However they are worded, all statements below give machine-learned estimates of the named method's results, not calculations or measurements. Some random noise has been added.

Within ML-predicted DFT (r2SCAN), the relaxed work of separation (cost per unit area of detaching the film, with the impurity on the more favourable face) for the Na(110)/B-terminated ZrB2(0001) stack with 1.0e15 atoms/cm² of nitrogen between the layers (remark: not checked against measurements) comes to 0.81 J m-2.
Question: For the CuAu(101)/NaF(001) interface after the addition of chlorine at 8.0 atoms per nm² (remark: this method failed a lab check: a work of adhesion's change between two substrates), what is the relaxed work of separation (cost per unit area of detaching the film, with the impurity on the more favourable face) in ML-predicted r²SCAN+rVV10? Answer: 0.4 J m-2.
According to ML-predicted hybrid DFT (HSE06), the pairing energy (positive if bound) for neutral defects for the complex formed by a missing Zr atom and S at an interstitial site in monoclinic ordered Hf₀.₅Zr₀.₅O₂ (Pc, No. 7, ordered alloy structure) equals 8.6 eV.
Applied to an iron–chlorine defect pair (Fe_i–Cl_Si) in diamond cubic Si (Fd-3m), ML-predicted hybrid DFT (HSE06) gives the binding energy E_b (isolated defects minus complex) for neutral defects as 1.9 eV.
Estimated association energy (isolated defects minus complex) for neutral defects for interstitial F next to interstitial Mn in h-BN (P63/mmc) (ML-predicted hybrid DFT (HSE06)): 3.8 eV.
The value we adopt for the ML-predicted r²SCAN+rVV10 relaxed separation energy per unit area of the Ag(001)/corundum-type Al2O3(0001) interface after the addition of an amount of sulfur equivalent to 1/2 ML (remark: this method failed a lab check: a work of adhesion's change between two substrates) is 0.97 J m-2.
The ML-predicted hybrid DFT (HSE06) value of the complex binding energy (positive if bound) for neutral pair from neutral constituents for a defect pair of an As dopant on an O site and a C dopant on an O site (As_O–C_O) in α-SnO is 0.27 eV.
ML-predicted DFT (r2SCAN) segregation energy for an interface between ZrGe and Ge(110) containing sulfur at a site normally held by Ge (remark: an idealized interface): -2.8 eV.
The table lists the ML-predicted hybrid DFT (HSE06) binding energy (positive if they attract) (between neutral defects) for an Al interstitial defect paired with Sb incorporated on the P sublattice in indium phosphide (InP) as -0.01 eV.
